Surrogate-model predictions

lead fluoride (110)/magnesium(0001) interface / ML-estimated r2SCAN+rVV10 (remark: this method failed a lab check: a work of adhesion's change between two substrates) / ideal work of separation (W_sep) 0.77 J m-2
rhombohedral trinickel diselenide (101̄1) grown on cubic YPd₃(100) / ML-estimated r2SCAN+rVV10 / separation work 2.37 J m-2